# Estimates from a network trained on simulations (not first-principles results)

Calculations on CeNi2Sb2 [P4/nmm, no. 129] with ML-r²SCAN yield a predicted band gap of 0.00 eV.

With ML-r²SCAN, we obtain for Cu5ZnAl2 [P4/mmm, no. 123] a predicted band gap of 0.00 eV.

With ML-r²SCAN, we obtain for CsMn3Bi3 [Immm, no. 71] a shear modulus of 10.3 GPa.

With ML-r2SCAN+rVV10, we obtain for amorphous As52Sb12Se36 (remark: a learned potential made the glass) a density of 4.80 g/cm³.

Calculations on ZrMoGa3 [Pc, no. 7] with ML-r²SCAN yield a plasma frequency of 2.53 eV.

Calculations on Hf4CO [P21/c, no. 14] with ML-r2SCAN, quasi-harmonic to first order yield a mean linear thermal expansion at 300 K by r2SCAN of 6.4 10⁻⁶/K.

Calculations on SmFe4B4 [P42/n, no. 86] with ML-r²SCAN yield a plasma frequency of 1.10 eV.

Calculations on glassy Te72Ag14Sb14 with ML-r2SCAN+rVV10 (remark: a learned potential made the glass) yield a density of 6.32 g/cm³.